A fitted model's guesses for real and hypothetical materials.

Calculations on hexagonal TaB2(0001) on top of cubic HfO2(111) with ML-r²SCAN+rVV10 (remark: this method failed a lab check) yield a work of interfacial separation of 1.97 J/m^2.